A fitted model's guesses for possibly hypothetical materials (not first-principles results).

| Compound | Space group | Functional | Remark | Result |
|---|---|---|---|---|
| FeNiPdGe2 | #51 | ML-r2SCAN | - | estimated electronic band gap 0.00 eV |
| LaZnF5 | #15 | ML-r2SCAN | without LO-TO splitting | highest Γ-point phonon frequency 524 cm^-1 |